Formula	Space group	System	Method	Remark	Transition level above valence band (+1/0) [eV]
TaPa2AlN6	#14	N-on-Pa antisite	ML-r2SCAN with HSE06 band edges	further charges may be stable	0.88
InGa3O6	P-1	Si on Ga's site	ML-DFT-HSE06	further charges may be stable	3.74
AuYBaTe2S	#63	Au interstitial	ML-r2SCAN+rVV10 with HSE06 band edges	further charges may be stable	1.22
ordered CdSe0.25S0.75	#31	Y at the Cd position	ML-r2SCAN+rVV10 with HSE06 band edges	further charges may be stable	1.98